# Estimates from a network trained on simulations for materials that may not exist

ML-DFT-r2SCAN run on LiCd2InSe4 (I-42m, No. 121) finished: hole mass = 0.84 m_e
ML-DFT-r2SCAN run on CaCuMg14O16 (P4/mmm, No. 123) finished: hole mass = 5.0 m_e
ML-r²SCAN+rVV10 run on SrCdSnSe4 (Aea2, No. 41) finished: hole mass = 0.95 m_e
ML-r²SCAN+U run on AgMnHF6 (P1, No. 1) finished: hole mass = 2.56 m_e
ML-DFT-r2SCAN run on BiKO2 (P2_1/m, No. 11) finished: hole mass = 2.23 m_e
ML-r²SCAN+rVV10 run on magnesium gallium sulfide (P4/mmm, No. 123) finished: hole mass = 1.36 m_e
ML-DFT-r2SCAN run on Rb6Sr4MgZnF18 (P-1, No. 2) finished: hole mass = 23.4 m_e
ML-r²SCAN+rVV10 run on ReCO4N3H6 (P-1, No. 2) finished: hole mass = 9.8 m_e
ML-r²SCAN+U run on C2H14F4N2O2V (P-1) finished: hole mass = 27.4 m_e
ML-DFT-r2SCAN run on La(OH)S (P2_1/m, No. 11) finished: hole mass = 1.09 m_e
ML-DFT-r2SCAN run on LaWO4Br (P-1, No. 2) finished: hole mass = 1.25 m_e
ML-DFT-r2SCAN run on SrBO2F (P4mm, No. 99) finished: hole mass = 1.97 m_e
ML-DFT-r2SCAN run on BiMgSe2Br (C2/m) finished: hole mass = 1.06 m_e
ML-DFT-r2SCAN run on Ba2V2TeO10 (Pbca, No. 61) finished: hole mass = 9.8 m_e
ML-r²SCAN+rVV10 run on SrCd2Cl6 (P-42m) finished: hole mass = 2.63 m_e
ML-r²SCAN+rVV10 run on C14H11BrN2O4Se (P2_1, No. 4) finished: hole mass = 8.0 m_e
ML-DFT-r2SCAN run on Ba7CaPt2O12 (R32, No. 155) finished: hole mass = 2.85 m_e
ML-DFT-r2SCAN run on KNaSeO4 (P2_1, No. 4) finished: hole mass = 12.7 m_e
ML-r²SCAN+U+rVV10 run on RbHg2MnCl8 (P-1) finished: hole mass = 5.0 m_e
ML-DFT-r2SCAN run on MnPt2S4 (P2/m, No. 10) finished: hole mass = 0.95 m_e
ML-DFT-r2SCAN run on NaTi2VTeO9 (P6_3mc, No. 186) finished: hole mass = 3.7 m_e
ML-HSE06 with spin-orbit coupling where it matters, averaged at 300 K, over all directions run on Na2LiAgSe2 (Ibam, No. 72), carriers: holes finished: mean hole mass in HSE06 = 0.76 mₑ
ML-DFT-r2SCAN run on Mg7FeO8 (Fm-3m, No. 225) finished: hole mass = 23.5 m_e
ML-DFT-r2SCAN run on BaMnF5 (P2_12_12_1, No. 19) finished: hole mass = 11.9 m_e